Properties predicted by machine learning for known or invented materials:

Within ML-r²SCAN, CuLi$_{13}$K$_2$Si$_4$O$_{16}$ (C2/m, no. 12) is found to have a r2SCAN-calculated ε$_{inf}$ of 2.69. Within ML-r²SCANh, Al$_3$SiSn$_3$F$_{23}$ (Amm2, no. 38) is found to have an ε$_{inf}$ of 2.12. Within ML-PBEsol+U, TaTiAlO$_6$ (Pc, no. 7) is found to have an ε$_{inf}$ of 5.49. Rb2NaGaF6 (R-3m) was studied in ML-HSE, where its ε$_{inf}$ equals 2.03. Ge3Se2S2 (C2/m) was studied in ML-r²SCAN and r²SCAN+rVV10, where its ε$_{inf}$ equals 9.2. Within ML-HSE06, on the structure from r²SCAN+U, Mn3V2O8(SeO3) (C2/m) is found to have an ε$_{inf}$ of 4.12. Mn$_2$La$_2$Sb$_2$O$_9$ (Pm, no. 6) was studied in ML-r²SCAN, where its ε$_{inf}$ equals 4.99. SrNdAgSe3 (Cmcm) was studied in ML-r²SCAN and r²SCAN+rVV10, where its ε$_{inf}$ equals 6.78. SnAl$_2$MgN$_4$ (I$\bar{4}$2m, no. 121) was studied in ML-r²SCAN, where its ε$_{inf}$ equals 4.88. Ga$_2$Ti$_3$MgCs$_8$O$_{14}$ (R3, no. 146) was studied in ML-r²SCAN and HSE06, where its ε$_{inf}$ equals 2.92. Within ML-r²SCAN and r²SCAN+rVV10, AlAsSe2S2 (P222) is found to have an ε$_{inf}$ of 4.71. Within ML-HSE, Cs4BaU3O12 (Im-3m) is found to have an ε$_{inf}$ of 3.86. Within ML-r²SCAN, HgK$_2$SiSe$_4$ (I$\bar{4}$, no. 82) is found to have a r2SCAN-calculated ε$_{inf}$ of 5.16. Mn$_3$ZrH$_2$O$_8$ (I4mm, no. 107) was studied in ML-HSE, where its ε$_{inf}$ equals 4.90. Cr$_3$AgO$_8$ (C2/m, no. 12) was studied in ML-HSE, where its ε$_{inf}$ equals 4.73. UK$_2$O$_4$ (I4/mmm, no. 139) was studied in ML-HSE, where its ε$_{inf}$ equals 3.24. Within ML-HSE, GaBaKTeO$_6$ (F$\bar{4}$3m, no. 216) is found to have an ε$_{inf}$ of 4.05. NiLiF$_3$ (P3m1, no. 156) was studied in ML-HSE, where its ε$_{inf}$ equals 2.20. Within ML-HSE, orthorhombic LaYAl2SiO8 (Pmn21) is found to have an ε$_{inf}$ of 3.45. Within ML-HSE, CrCa2(AsO4)2 (R-3m) is found to have an ε$_{inf}$ of 3.23. NaCuZrS3 (Cmcm) was studied in ML-r²SCAN, where its ε$_{inf}$ equals 7.87. Within ML-HSE, Ga$_2$PtSiS$_6$ (C2/c, no. 15) is found to have an ε$_{inf}$ of 6.28. SrNa$_6$I$_8$ (P3, no. 143) was studied in ML-r²SCAN, where its r2SCAN-calculated ε$_{inf}$ equals 3.11. Tl2ZnCoF6 (Fm-3m) was studied in ML-HSE, where its ε$_{inf}$ equals 3.19. Within ML-r²SCAN and r²SCAN+rVV10, Hf$_8$Ba$_{16}$S$_{35}$ (P1, no. 1) is found to have an ε$_{inf}$ of 6.07. Within ML-HSE, Ba$_5$O$_{14}$P$_3$ (P6$_3$/m, no. 176) is found to have an ε$_{inf}$ of 2.91. Nb$_2$Ti$_2$AuRbO$_{10}$ (P2$_1$/m, no. 11) was studied in ML-HSE, where its ε$_{inf}$ equals 4.06. Within ML-r²SCAN, AlLa$_3$Se$_4$Br$_3$N$_2$ (P2$_1$/c, no. 14) is found to have a r2SCAN-calculated ε$_{inf}$ of 5.37. Rh(O2)H4 (P-1) was studied in ML-HSE, where its ε$_{inf}$ equals 3.68. NbInO$_3$ (R3m, no. 160) was studied in ML-r²SCAN, where its r2SCAN-calculated ε$_{inf}$ equals 8.02. PuPdSr$_2$O$_6$ (R$\bar{3}$, no. 148) was studied in ML-HSE, where its ε$_{inf}$ equals 7.18. LiVAs2O7 (P21) was studied in ML-HSE, where its ε$_{inf}$ equals 3.21.